Source of all values: a machine-learned model estimating the named method's output, not calculations or measurements. Some random noise has been added.

As for one H atom in place of a host Se atom with Ca occupying one W site as its nearest neighbour in bulk 2H-WSe2, the pair stabilization energy (energy saved by combining two neutral defects into a neutral complex) with ML-HSE06 comes out at about 1.32 eV.
The ML-HSE06 data give the pairing energy (isolated neutral defects minus neutral pair, positive if bound) for the first-neighbour pair formed by the Cl-on-N substitution and an interstitial Mn atom in wurtzite AlN as 0.46 eV.
Density functional theory with ML-HSE06 puts the binding energy (energy released when two neutral defects form a neutral pair) for the Ag_Mo substitutional defect and a vacant S site side by side in bulk 2H-MoS2 at 1.9 eV.
Question: For La on the Si sublattice adjacent to vanadium on the Si sublattice in Si2N2O (remark: all defects neutral), what is the defect-pair binding energy in ML-HSE06? Answer: 5.3 eV.
The ML-HSE06 functional places the binding energy (neutral pair relative to its separate neutral parts, positive if bound) for the 1NN complex of a single Pd interstitial with Sn on the Si sublattice in SiC (F-43m) at about 0.8 eV.
For the Pt_i defect in the first coordination shell of C at an interstitial site in wurtzite ZnO, the pair binding strength (energy by which the neutral pair lies below its separate neutral constituents) at the ML-HSE06 level of theory is about 3.16 eV.
With ML-HSE06, the pair binding strength (energy by which the neutral pair lies below its separate neutral constituents) for interstitial Co and a single Br atom replacing O side by side in LaAlO3 (R-3c) is 0.03 eV.
ML-HSE06 predicts the pair binding energy (neutral charge states, negative if unbound) for an added Ta atom on top of the layer immediately neighbouring an added Cr atom on top of the layer in monolayer WS2 to be 3.17 eV.
Note on the 1NN complex of the Te_N substitutional defect with interstitial Ag in GaN: pair binding energy (energy of the isolated neutral defects minus that of the neutral pair) with ML-HSE06 is 0.2 eV.
If ML-HSE06 is used for interstitial Au and F occupying one N site side by side in GaN, the resulting complex binding energy (sum of the two neutral formation energies minus that of the neutral pair) is 3.6 eV.
